Learned estimates of DFT results for materials that may not exist (not simulated directly)

triclinic BaMgNiO3 (P1, #1) | ML-r2SCAN meta-GGA | estimated minimum direct energy gap: 1.48 eV
triclinic Fe2Na3O5 (P-1, #2) | ML-r2SCAN+U | estimated minimum direct energy gap: 1.21 eV
monoclinic CdCl10K6Mg (C2/m, #12) | ML-r2SCAN meta-GGA | estimated minimum direct energy gap: 4.93 eV
tetragonal As2Bi4F3O12Y3 (P4/mmm, #123) | ML-r2SCAN meta-GGA | estimated minimum direct energy gap: 2.27 eV
orthorhombic S6Sb2Sr (Pbcn, #60) | ML-HSE06 hybrid DFT | estimated minimum direct energy gap: 2.20 eV
hexagonal GaNa3Te3 (P6_3/mmc, #194) | ML-r2SCAN+rVV10 | estimated minimum direct energy gap: 1.51 eV
Ca2Ag(PO4)2 (P-1) | ML-r2SCAN meta-GGA | estimated minimum direct energy gap: 1.22 eV
rhombohedral BaNp3O12Rb2 (R-3m, #166) | ML-r2SCAN meta-GGA | estimated minimum direct energy gap: 0.55 eV
monoclinic C10H17IO5 (P2_1, #4) | ML-HSE06 hybrid DFT | estimated minimum direct energy gap: 5.36 eV
monoclinic CeKLiSe3 (P2_1/m, #11) | ML-r2SCAN+rVV10 | estimated minimum direct energy gap: 1.04 eV
trigonal O7Rb2Ru2Si2 (P-3m1, #164) | ML-r2SCAN+rVV10 | estimated minimum direct energy gap: 1.40 eV
tetragonal AgNaSiTe4Zn (I-4, #82) | ML-HSE06 hybrid DFT | estimated minimum direct energy gap: 1.90 eV
triclinic O5SbY (P-1, #2) | ML-HSE06 hybrid DFT | estimated minimum direct energy gap: 3.98 eV
monoclinic Ba2N2S (C2/c, #15) | ML-HSE06 hybrid DFT | estimated minimum direct energy gap: 1.39 eV
tetragonal F4NSr (I-42m, #121) | ML-r2SCAN meta-GGA | estimated minimum direct energy gap: 2.66 eV
monoclinic Co2CuF8 (C2/c, #15) | ML-HSE06 hybrid DFT | estimated minimum direct energy gap: 3.44 eV